Approximate values from a learned model for possibly hypothetical materials (not first-principles results):

ML-DFT-PBEsol predicts that Cr4Ga5Ge8 (P-3m1) has a bulk resistivity at room temperature of 98 μΩ·cm. ML-DFT-HSE06 predicts that WCa2K2O6 (C2/m) has an estimated band gap of 4.91 eV. ML-DFT-r2SCAN predicts that V_Sr^{×} in Sr5P3S12F (F-43m) (Sr-rich limit) has an E_f of 7.42 eV. ML-r²SCAN+rVV10 predicts that the (0001) In2Sr2SeS4 surface (P-3m1) has a VBM depth below vacuum of 5.50 eV.